Estimated by a model fitted to DFT

Calculations on molybdenum substituting for hafnium beside carbon at an oxygen site in HfO2 (space group Pca21) with ML-HSE06 (remark: shallow levels aren't counted) yield a E(0/-1) − E_VBM of 3.66 eV.
With ML-estimated HSE06, we obtain for a single C interstitial and C occupying one Ga site on neighbouring sites in wurtzite GaN (space group P63mc) (remark: shallow levels aren't counted) a thermodynamic +1/0 level above the valence band of 2.53 eV.